Machine-learning estimates, not calculations

According to surrogate r²SCAN+rVV10, a film of Pm-3m LaPd3(110) on Fm-3m DyH2(110) has a work per unit area to separate the interface into two free surfaces of 2.36 J/m^2.
At the surrogate r²SCAN+rVV10 level, Pm-3m VIr3(110) on Fm-3m YB12(110) shows a work per unit area to separate the interface into two free surfaces of 4.85 J/m^2.
According to surrogate r²SCAN+rVV10, Fd-3m LuIr2(111) on R-3m Pt2Te3(0001) has a work per unit area to separate the interface into two free surfaces of 1.96 J/m^2.
At the surrogate r²SCAN+rVV10 level, a film of Pm-3m LuMg(111) on Fm-3m CeO2(111) (remark: this method failed a lab check: work of separation) shows a work per unit area to separate the interface into two free surfaces of 2.47 J/m^2.
At the surrogate r²SCAN+rVV10 level, a film of P63/mcm Ta5N6(0001) on I4/mmm In(101) shows a work per unit area to separate the interface into two free surfaces of 2.1 J/m^2.
According to surrogate r²SCAN+rVV10, R-3m PtTe(0001) on Fm-3m PrH2(110) has a work per unit area to separate the interface into two free surfaces of 1.18 J/m^2.
According to surrogate r²SCAN+rVV10, Ni(111) on Ta-ended Ta2B(001) (CuAl2 structure) (remark: this method has passed no lab check, and failed one on pairs that react) has a reversible work per unit area to separate the interface into two free surfaces of 5.11 J/m^2.
At the surrogate r²SCAN+rVV10 level, Cu(001) deposited on Ti2N(111) (remark: this method has passed no lab check, and failed one on pairs that react) shows a reversible work per unit area to separate the interface into two free surfaces of 2.85 J/m^2.
At the surrogate r²SCAN+rVV10 level, a film of I4/m Hf5Te4(110) on Im-3m Ra(110) shows a work per unit area to separate the interface into two free surfaces of 0.83 J/m^2.
According to surrogate r²SCAN+rVV10, a film of Fm-3m Al(110) on Fm-3m NaBr(110) (remark: this method failed a lab check: work of separation) has a work per unit area to separate the interface into two free surfaces of 0.32 J/m^2.
According to surrogate r²SCAN+rVV10, a film of Fm-3m YP(100) on P-6m2 WC(10-11) has a work per unit area to separate the interface into two free surfaces of 2.12 J/m^2.
At the surrogate r²SCAN+rVV10 level, a film of Im-3 CoSb3(110) on F-43m ThNiSn(110) shows a work per unit area to separate the interface into two free surfaces of 2.29 J/m^2.